# Values estimated by a neural network

| Formula | Space group | Case | Method | Remark | Result |
|---|---|---|---|---|---|
| NaLi2AsO4 | Pmn21 | - | ML-r2SCAN meta-GGA | - | E(VB) − E(VB−1) 0.00 eV |
| cadmium(II) chloride | P6_3mc | - | ML-r²SCAN + SOC | - | linear spin-splitting coefficient for holes 0.026 eV Å |
| Sr3Fe2Co6Ni | R-3m | - | ML-r2SCAN meta-GGA | - | electronic DOS g(E_F) 0.6 per eV per atom |
| Sr3Mg7Ge4 | C2/m | - | ML-r2SCAN meta-GGA | - | daylight transmission at 10 nm thickness 22 % |
| Cu2MnSiS4 | R32 | - | ML-r²SCAN and PBEsol+U | - | max. shear d coefficient 5 pC/N |
| Zr2Se3O3 | Pm | - | ML-r²SCAN and r²SCAN+rVV10 | - | highest LO frequency of the IR-active modes 759 cm-1 |
| Ba6Sn7S20 | C2/c | - | ML-r²SCAN+rVV10 | - | phonon free energy F_ph(200 K) 7 meV atom⁻¹ |
| Si16H12N2O6Ni | P-1 | - | ML-r²SCAN+rVV10 | - | E(VB) − E(VB−1) 0.14 eV |
| Sr4Sb2O | I4/mmm | (103) facet, from the bulk band edges | ML-HSE06 hybrid DFT | - | electron affinity 0.6 eV |
| SnLa2Ag2 | P4/mbm | - | ML-r2SCAN meta-GGA | - | ρ 7.5 g cm⁻³ |
| CoTa3O9 | Pnma | - | ML-r2SCAN meta-GGA | - | v_l 6.1 km s⁻¹ |
| BaMgRhAl2 | P4/mmm | - | ML-r2SCAN meta-GGA | - | ρλ along the worst axis 37 ×10⁻¹⁶ Ω m² |
| CaWOF2 | P4/mmm | - | ML-r²SCAN+U | - | estimated direct band gap deformation potential ∂E_g,dir/∂ln V -1.0 eV |
| ordered Sn0.75Ge0.25Se | Pm | - | ML-r²SCAN+rVV10 and r²SCAN | - | α_e 0.4 |
| Ni2GaZn | P63/mmc | - | ML-r2SCAN meta-GGA | - | abs. cross section per particle volume (small sphere in water, 700–1350 nm) 6.0 μm²/μm³ |
| NaAsOS | Pbcm | - | ML-r²SCAN shifted to the HSE06 gap | - | threshold energy for direct absorption of 1 per micrometer 3.4 eV |
| TiMn2P12 | C2/c | - | ML-r2SCAN meta-GGA | - | smallest principal plasma frequency 0.7 eV |
| Ba2CaO3 | Immm | (103) facet, from the bulk band edges | ML-HSE06 hybrid DFT | - | electron affinity 0.4 eV |
| MgHgCd2Se4 | I-42m | aluminum at the magnesium position, at the chemical potential limit most favorable to the defect | ML-r²SCAN+rVV10 with HSE06 band edges | further charges may be stable | defect formation energy at the valence band maximum (q = +1) -1.2 eV |
| Lu2ReB6 | Pbam | - | ML-r2SCAN meta-GGA | - | optical reflectivity R at 650 nm 41 % |
| Hf5Tl3Te | P63/mcm | - | ML-r2SCAN meta-GGA | - | cohesive energy 4.6 eV per atom |
| MnFe3BAs2 | P21/m | - | ML-r2SCAN meta-GGA | - | ω_p,max 2.8 eV |
| Na3Sc3VO8 | R-3m | - | ML-r²SCAN+U | - | band-gap shift per unit pressure -5 meV/GPa |
| AgB3O3(OH)4 | C2/c | - | ML-r2SCAN meta-GGA | - | Debye sound velocity v_D 2.6 km s⁻¹ |